# Predictions of a model fitted to DFT (not simulated directly)

Ba8 Mg3 S5 Se15 Zn9 in P2/m; ML-r²SCAN and r²SCAN+rVV10; low-frequency dielectric constant 14
As1 Ca1 O6 Ta1 in P212121, antisite As on the Ta sublattice (AsTa); ML-DD-RSH-CAM (remark: further charges may be stable); ε(-/0) − Ev 5.1 eV